Machine-learning estimates, not calculations

Formula & Symmetry & Case & Theory & Remark & Result \\
\hline
bixbyite In2O3 & Ia-3 & Fe on In's site next to interstitial F & surrogate HSE06 & shallow levels aren't counted & +1/0 level, VBM-referenced 0.49 eV \\
hexagonal La2O3 & - & C_La substitution next to carbon replacing a lanthanum atom & ML-HSE06 & - & neutral-state association energy 3.64 eV \\
α-Al2O3 & - & Y substituting for Al paired with interstitial Mn & surrogate HSE06 & shallow levels aren't counted & transition level below conduction band (0/-1) 1.1 eV \\
monoclinic ZrO2 & - & Li on Zr's site next to a vacancy of Zr & ML-estimated HSE06 & - & complex binding energy, Li_Zr(0) + v_Zr(0) → Li_Zr–v_Zr(0) 1.26 eV \\
monoclinic HfO2 & - & complex of Te substituting for O and Al at a site normally held by Hf at nearest-neighbour separation & ML-HSE06 & shallow levels aren't counted & transition level above valence band (+3/+1) 1.86 eV \\
3C-SiC & - & nearest-neighbor pair of a Zn_C substitution and a S_C substitution & ML-estimated HSE06 & - & binding energy, neutral complex from neutral partners 3.58 eV \\
silicon & - & interstitial F and an extra Cr atom between lattice sites on neighbouring sites & ML-HSE06 & shallow levels aren't counted & transition level above valence band (+2/0) 0.24 eV \\
zinc-blende GaP & - & P vacancy beside substitutional Sr on the Ga sublattice & estimated HSE06 & - & binding energy (positive if they attract) (Sr_Ga(-1) + v_P(+3) → Sr_Ga–v_P(+2)) 2.42 eV \\
wurtzite AlN & - & one Si atom in place of a host N atom as a nearest neighbour of the Li_i defect & ML-predicted HSE06 & - & binding energy (positive if they attract) (Si_N(+2) + Li_i(+1) → Si_N–Li_i(+3)) -0.41 eV \\
C & Fd-3m & vacancy-mediated H diffusion, diamond-cubic, on C's site, paired with a vacancy of C, charge +1 & ML-r2SCAN & - & migration enthalpy 3.65 eV \\
β-Si3N4 & - & Li_Si-Zr_Si pair & ML-HSE06 & - & neutral-state association energy 0.67 eV \\
wurtzite GaN & - & Se replacing a N atom next to a F_i interstitial & ML-predicted HSE06 & - & binding energy (positive if they attract) (Se_N(+1) + F_i(-1) → Se_N–F_i(0)) 0.66 eV \\